{"formula": "glassy 56.1ZrO2-22Al2O3-22MgO (mol%)", "xc": "ML-r2SCAN+rVV10", "remark": "a learned potential made the glass", "density [g cm⁻³]": 4.39}
{"formula": "glassy Ge44Se40Te16", "xc": "ML-r2SCAN+rVV10", "remark": "a learned potential made the glass", "density [g cm⁻³]": 4.87}
{"formula": "amorphous Ag28Ge23Sb17Te32", "xc": "ML-r2SCAN+rVV10", "remark": "a learned potential made the glass", "density [g cm⁻³]": 6.63}
{"formula": "melt-quenched amorphous Co68Nb13P13Hf6", "xc": "ML-r2SCAN", "remark": "a learned potential made the glass", "density [g cm⁻³]": 9.06}
{"formula": "amorphous Bi64Lu36 oxide", "xc": "ML-r2SCAN+rVV10", "remark": "a learned potential made the glass", "density [g cm⁻³]": 8.66}
{"formula": "glassy 70.5SiO2-13.6Y2O3-15.9HfO2 (mol%)", "xc": "ML-r2SCAN+rVV10", "remark": "a learned potential made the glass", "density [g cm⁻³]": 3.97}
{"formula": "glassy Ge26S44As30", "xc": "ML-r2SCAN+rVV10", "remark": "a learned potential made the glass", "density [g cm⁻³]": 3.54}
{"formula": "glassy 72SiO2-23ZrO2-5SnO2 (mol%)", "xc": "ML-r2SCAN+rVV10", "remark": "a learned potential made the glass", "density [g cm⁻³]": 3.00}
{"formula": "glassy Ge25As30Se45", "xc": "ML-r2SCAN+rVV10", "remark": "a learned potential made the glass", "density [g cm⁻³]": 4.49}
{"formula": "amorphous Ga42Sn35Bi23 oxide", "xc": "ML-r2SCAN+rVV10", "remark": "a learned potential made the glass", "density [g cm⁻³]": 6.60}
{"formula": "glassy 30La2O3-46.2SnO2-13.1In2O3-10.8Ga2O3 (mol%)", "xc": "ML-r2SCAN+rVV10", "remark": "a learned potential made the glass", "density [g cm⁻³]": 6.29}
{"formula": "amorphous Fe59Co21B16Hf4", "xc": "ML-r2SCAN", "remark": "a learned potential made the glass", "density [g cm⁻³]": 8.18}
{"formula": "glassy 71.7SiO2-19.6WO3-6Al2O3-2.7Li2O (mol%)", "xc": "ML-r2SCAN+rVV10", "remark": "a learned potential made the glass", "density [g cm⁻³]": 3.10}
{"formula": "glassy Si0.45Ti0.29Ca0.26O1.059N0.454", "xc": "ML-r2SCAN+rVV10", "remark": "a learned potential made the glass", "density [g cm⁻³]": 3.13}
{"formula": "amorphous Zn44Lu29Ti21Mg6 oxide", "xc": "ML-r2SCAN+rVV10", "remark": "a learned potential made the glass", "density [g cm⁻³]": 6.48}
{"formula": "glassy 39.2Y2O3-32.3ZrO2-14.6Nb2O5-13.8TiO2 (mol%)", "xc": "ML-r2SCAN+rVV10", "remark": "a learned potential made the glass", "density [g cm⁻³]": 5.16}
{"formula": "glassy 88La2O3-12Bi2O3 (mol%)", "xc": "ML-r2SCAN+rVV10", "remark": "a learned potential made the glass", "density [g cm⁻³]": 6.51}
{"formula": "glassy Ge55Si15Sb6Te24", "xc": "ML-r2SCAN+rVV10", "remark": "a learned potential made the glass", "density [g cm⁻³]": 5.07}
{"formula": "amorphous Nb71Al17La12 oxide", "xc": "ML-r2SCAN+rVV10", "remark": "a learned potential made the glass", "density [g cm⁻³]": 4.51}
{"formula": "glassy 77.2SnO2-16.9TeO2-5.8In2O3 (mol%)", "xc": "ML-r2SCAN+rVV10", "remark": "a learned potential made the glass", "density [g cm⁻³]": 6.38}
{"formula": "glassy 36.5SiO2-32ZrO2-21GeO2-10.5Ga2O3 (mol%)", "xc": "ML-r2SCAN+rVV10", "remark": "a learned potential made the glass", "density [g cm⁻³]": 3.90}
{"formula": "glassy Si0.49Sr0.38B0.13O0.912N0.429", "xc": "ML-r2SCAN+rVV10", "remark": "a learned potential made the glass", "density [g cm⁻³]": 3.44}
{"formula": "amorphous Sb17Ge20Se44Te19", "xc": "ML-r2SCAN+rVV10", "remark": "a learned potential made the glass", "density [g cm⁻³]": 4.94}
{"formula": "amorphous Zn37Si31Sb18Zr14 oxide", "xc": "ML-r2SCAN+rVV10", "remark": "a learned potential made the glass", "density [g cm⁻³]": 4.57}
{"formula": "glassy 75.8HfO2-9.9Sc2O3-14.3MgO (mol%)", "xc": "ML-r2SCAN+rVV10", "remark": "a learned potential made the glass", "density [g cm⁻³]": 8.04}
{"formula": "glassy Hf6Nb92Se2", "xc": "ML-r2SCAN+rVV10", "remark": "a learned potential made the glass", "density [g cm⁻³]": 8.57}
{"formula": "glassy Hf0.74W0.26O0.904N0.904", "xc": "ML-r2SCAN+rVV10", "remark": "a learned potential made the glass", "density [g cm⁻³]": 9.44}
{"formula": "glassy Te38Sb5In57", "xc": "ML-r2SCAN+rVV10", "remark": "a learned potential made the glass", "density [g cm⁻³]": 6.20}
{"formula": "melt-quenched amorphous Co41Fe32P27", "xc": "ML-r2SCAN", "remark": "a learned potential made the glass", "density [g cm⁻³]": 7.43}
{"formula": "melt-quenched amorphous Ga73C6B9P12", "xc": "ML-r2SCAN", "remark": "a learned potential made the glass", "density [g cm⁻³]": 5.33}
{"formula": "glassy 29.3Nb2O5-44HfO2-22.7SrO-4Ta2O5 (mol%)", "xc": "ML-r2SCAN+rVV10", "remark": "a learned potential made the glass", "density [g cm⁻³]": 6.12}
{"formula": "amorphous Hf44Si32Al24 oxide", "xc": "ML-r2SCAN+rVV10", "remark": "a learned potential made the glass", "density [g cm⁻³]": 5.73}